At the ML-r2SCAN level, BaLa₄Ti₄O₁₅ (C2) shows an electronic contribution to the dielectric constant from r2SCAN of 5.33.
According to ML-r²SCAN+rVV10 with HSE06 band edges, substitutional arsenic on the sulfur site (As_{S}) in bismuth disulfide (BiS₂) (C2/m) (in the growth limit that most favours this defect) (remark: further charges may be stable) has a formation energy ΔEf with the Fermi level at the center of the bandgap of 1.29 eV.
According to ML-r²SCAN+rVV10 with HSE06 band edges, 1L-TiS₃ supported on molybdenum (111) (remark: this method failed a lab check) has an electron Schottky barrier of 0.05 eV.
At the ML-r²SCAN+rVV10 level, β-NaN₃ (011̄2) with a tetragonal niobium phosphide (001) overlayer (remark: this method failed a lab check) shows a work of separation of 1.57 J m-2.
At the ML-r2SCAN level, amorphous hafnium oxide covered by NiZr (remark: a learned potential made the glass) shows a work of adhesion Wad for rigid separation of 3.29 J m-2.
At the ML model of a learned potential level, amorphous Al₀.₅₂Ti₀.₄₈O₁.₄₆₈N₀.₁₈₁ shows a ρ of 3.74 g/cm^3.
According to ML-r²SCAN+rVV10, amorphous 97HfO₂·3WO₃ (remark: a learned potential made the glass) has a ρ of 9.41 g/cm^3.
At the ML-r²SCAN+rVV10 level, the (1 0 1̄) face of CuAg₂AsPtS₅ (P2) (from the bulk band edges) shows an ionization potential of 5.52 eV.
According to ML-r2SCAN, Y2VCuMo2N8 (Pna21) has an electronic contribution to the dielectric constant from r2SCAN of 9.6.
According to ML-r²SCAN+rVV10, 1L-PdS₂ supported on nickel disilicide (110) has a work of adhesion W_adh for rigid separation of 0.71 J m-2.
At the ML-r²SCAN+rVV10 level, amorphous 27.5Al₂O₃·53.7SiO₂·6.7B₂O₃·12.1GeO₂ (remark: a learned potential made the glass) shows a ρ of 2.64 g/cm^3.
At the ML-r²SCAN+rVV10 level, Ca₄Ge₁₆Se₁₅S₅ (P1) shows a mean κ_lat at room temperature with no phonon–isotope scattering (r2SCAN phonon BTE) of 0.94 W m-1 K-1.
At the ML-r²SCAN+rVV10 level, I41/a SrMoO4(001) on I4/mmm Pt2Si(101) (remark: this method failed a lab check) shows a work of separation of 0.71 J m-2.
According to ML-HSE06, Hg₂MgZnTe₄ (I4̄) has an estimated VBM–CBM gap of 1.30 eV.
At the ML-r²SCAN+rVV10 level, 1L-PtS₂ supported on gold (100) shows a work of adhesion W_adh for rigid separation of 0.85 J m-2.
According to ML-r2SCAN, CaAu₅/silicon (001), with segregated Ba has an interface energy E_int of 0.06 J m-2.
According to ML-r²SCAN+rVV10, TlNpH₂Cl₈ (P1̄) has a mean κ_lat at room temperature with no phonon–isotope scattering (r2SCAN phonon BTE) of 0.52 W m-1 K-1.
According to ML-r²SCAN+rVV10, Ir(001) on NaF(001) (rock salt structure) (remark: this method failed a lab check) has a work of separation of 0.45 J m-2.
According to ML-r2SCAN, amorphous W₇₂Y₂₀Si₈ (remark: a learned potential made the glass) has a ρ of 13.38 g/cm^3.
According to ML-r2SCAN, amorphous N75P25 (remark: a learned potential made the glass) has a ρ of 2.95 g/cm^3.
According to ML-r2SCAN, amorphous zirconia covered by crystalline Co₃Cr, interfacial oxygen 4.5 nm⁻² (remark: a learned potential made the glass; this method failed a lab check) has an effective work function (EWF) of 4.67 eV.
At the ML-r²SCAN+rVV10 level, Sr₂MgSbO₆ (R3̄) shows an enthalpy of formation of -2.56 eV atom⁻¹.
According to ML-r²SCAN with HSE06's shift, amorphous Al₃₉As₆Te₃₁Se₂₄ (remark: a learned potential made the glass; this method failed a lab check) has an estimated optical band gap Eg from the Tauc plot of 1.72 eV.
At the ML-r2SCAN level, Ti₂Pd/cadmium telluride (001) shows an interface energy E_int of 0.44 J m-2.
At the ML-r²SCAN+rVV10 level, RbNaSnBr₃ (C2/m) shows an estimated VBM–CBM gap of 1.21 eV.
At the ML-HSE06 level, AgMn2ScS4 (I-42m) shows an estimated VBM–CBM gap of 3.17 eV.
At the ML-r2SCAN level, LaAg₂Au₂ (I4/mmm) shows a bare plasma frequency ωpl of 4.93 eV.
According to ML-r2SCAN, amorphous 74Y₂O₃·26La₂O₃ (remark: a learned potential made the glass) has a dielectric constant κ (static) of 20.2.
According to ML-r²SCAN+rVV10, Ba2CaP2 (Cmcm) has a conduction-band effective mass of 0.52 m_0.
At the ML-r2SCAN level, Ti₂Ru₃Sn₂ (R3m) shows a shear modulus μ of 87 GPa.
According to ML-r²SCAN+rVV10, LaY2Bi2 (R-3m) has a bulk modulus K of 54 GPa.
According to ML-r²SCAN+rVV10, SrMg₅P₄ (P3̄m1) (absolute temperature 300 K) has a phonon thermal conductivity of the isotopically pure crystal of 2.65 W m-1 K-1.